A fitted model's guesses for possibly hypothetical materials

Formula & Symmetry & Method & Predicted band gap [eV] \\
\hline
As2Ca9MnO16 & R-3m & ML-r2SCAN+U+rVV10 & 3.00 \\
Fe2I6OSn2 & P6_3mc & ML-r2SCAN+rVV10 & 0.96 \\
CdNpO6Sc & P-31c & ML-r2SCAN & 1.27 \\
Al2CSiSr & Cmcm & ML-r2SCAN & 0.00 \\
Na2Mn8Ga4Au & Pmma & ML-r2SCAN+rVV10 & 0.00 \\
In5Sc6Ti & Cmmm & ML-r2SCAN & 0.00 \\
Bi7K2NbSe13 & R3m & ML-r2SCAN+rVV10 & 0.38 \\
MoN2Ti & Pmm2 & ML-r2SCAN & 0.00 \\